Machine-learning estimates, not calculations

Task: estimate the ML-r2SCAN+rVV10 result for cubic VH2(111) deposited on cubic AuZn(111).
Answer: interfacial work of separation 1.7 J/m^2

Task: estimate the ML-r2SCAN+rVV10 result for TiSi2(111) [Fddd] deposited on tetragonal V3B2(100).
Answer: interfacial work of separation 4.6 J/m^2

Task: estimate the ML-r2SCAN+rVV10 result for rhombohedral MoB2(10-14) deposited on hexagonal K3Sb(0001) (remark: this method failed a lab check: work of separation).
Answer: interfacial work of separation 0.9 J/m^2

Q: What does ML-r2SCAN+rVV10 give for D0a Cu3Al(100) deposited on rhombohedral NiTiO3(0001) (remark: this method failed a lab check: work of separation)?
A: The interfacial work of separation is 1.9 J/m^2.

Q: What does ML-r2SCAN+rVV10 give for rhombohedral CrGeTe3(0001) deposited on cubic Cs2GeF6(111)?
A: The interfacial work of separation is 0.2 J/m^2.

Q: What does ML-r2SCAN+rVV10 give for tetragonal Bi2O2Te(103) deposited on cubic BaSnO3(110)?
A: The interfacial work of separation is 1.1 J/m^2.

Task: estimate the ML-r2SCAN+rVV10 result for P213 PdGa(100) on R-3m BaTiF6(01-12) (remark: this method failed a lab check: work of separation).
Answer: interfacial work of separation 0.4 J/m^2

Q: What does ML-r2SCAN+rVV10 give for B2 TmTl(110) deposited on hexagonal LaZn5(0001)?
A: The interfacial work of separation is 2.2 J/m^2.

Task: estimate the ML-r2SCAN+rVV10 result for rhombohedral Y2C(0001) deposited on hexagonal C(0001).
Answer: interfacial work of separation 1.4 J/m^2

Task: estimate the ML-r2SCAN+rVV10 result for orthorhombic FeAl3Si2(100) deposited on tetragonal CoGa3(001).
Answer: interfacial work of separation 2.7 J/m^2

Task: estimate the ML-r2SCAN+rVV10 result for the Si-terminated A15-type V3Si(111)–Mg(0001) interface (remark: this method has passed no lab check, and failed one on pairs that react).
Answer: interfacial work of separation 2 J/m^2

Task: estimate the ML-r2SCAN+rVV10 result for I4/mmm La2BiO2(101) on C2/c BiO2(100) (remark: this method failed a lab check: work of separation).
Answer: interfacial work of separation 2 J/m^2